amorphous 47.1La2O3–52.9BaO (mol%)
functional: ML-r2SCAN+rVV10
remark: a learned potential made the glass
energy of formation ΔE_f: -3.4 eV/atom

Cu2CdSiSe2S2 in C2, Cu vacancy diffusion, ion charge: 1, path: the easiest
functional: ML-r2SCAN on a learned potential's paths
migration barrier: 0.9 eV

ScNi2 on H-terminated diamond(001)
functional: ML-r2SCAN with HSE06 band edges
remark: this method failed a lab check
n-type Schottky barrier: 3.8 eV

Li2Se3 in Cmc21, Li migration by the vacancy mechanism, charge: 1, path: the easiest
functional: ML-r2SCAN+rVV10 on a learned potential's paths
migration barrier: 0.3 eV

Hf3Ti3Al2 in Pmmm, (010) face
functional: ML-r²SCAN
surface formation energy: 2.0 J/m2

Cu3AsP in P-3m1
functional: ML-r2SCAN+rVV10
G-modulus: 22 GPa

CaTi2SnO6 in Pmn21, (010) surface
functional: ML-r²SCAN
ionization energy: 5.6 eV

PH8BN in Pnma
functional: ML-r2SCAN+rVV10
effective mass of a hole (m*_h): 3.2 m₀

Fm-3m Rb2Se(110) on Fdd2 Au2O3(100)
functional: ML-r2SCAN+rVV10 with HSE06 band edges
valence band offset ΔE_v (positive if lower in the substrate): 0.4 eV

PoTeSe in P2_1/m
functional: ML-r²SCAN
bulk modulus B: 19 GPa

K3LuAs2 in Ibam
functional: ML-r2SCAN+rVV10
effective mass of a hole (m*_h): 1.2 m₀

a-Si44Ga8S48
functional: ML-r2SCAN+D3
remark: a learned potential made the glass
per-atom formation energy: -0.4 eV/atom

MgAl2C2(0001)/orthorhombic BaTiO3(100) interface
functional: ML-r2SCAN+rVV10 with HSE06 band edges
valence band offset ΔE_v (positive if lower in the substrate): 3.0 eV

junction between AlGaAs (Al content 50%) and MgSe on GaAs(110)
functional: ML-HSE06 + SOC
remark: this method failed a lab check
conduction band offset ΔE_c (positive if lower in the first layer): -0.1 eV

CdNiHfO4 in Pnma, neutral missing O atom, O-rich
functional: ML-r²SCAN
E_form: 4.5 eV

LaYPt2Ga2 in P-3m1
functional: ML-r²SCAN
bulk modulus B: 101 GPa

lanthanum(III) sulfate in C2/c
functional: ML-r²SCAN
electron effective mass m*: 36 m₀

amorphous SiO2/HfO2 with a mixed-oxide dipole layer (50% Mg, 50% Ho)
functional: ML-r²SCAN
remark: a learned potential made the glass; this method failed a lab check; the HfO2 is largely crystalline
threshold voltage shift ΔV_th: -0.34 V

Pd5B2/Si(110), with S segregated at the interface
functional: ML-r²SCAN
energy per unit interface area: -0.2 J/m2

Bi3CuO6 in P2/m, (110) face
functional: ML-r²SCAN
surface formation energy: 0.4 J/m2

BaNiIr in Imma, (101) face
functional: ML-r²SCAN
work function Φ: 2.1 eV

TiPd5Cu4 in P4/mmm, (101) face
functional: ML-r²SCAN
energy of hydrogen adsorption with the regularized-restored SCAN (r²SCAN) functional: -0.6 eV

Pt3Ag4Bi in I4/mmm
functional: ML-r²SCAN
plasma energy: 5.1 eV

Mg31HgSe31 in Cc
functional: ML-r2SCAN+rVV10
effective mass of a hole (m*_h): 4 m₀